Estimated by a model fitted to DFT

Task: estimate the ML-HSE result for diffusion of Y-site Mn via Y vacancies in bixbyite yttrium(III) oxide (q=-4).
Answer: migration barrier 2.28 eV

Task: estimate the ML-predicted r²SCAN result for Cr migration by the interstitial mechanism in WSe2 (P63/mmc) (bulk 2H, charge 0).
Answer: migration barrier 0.98 eV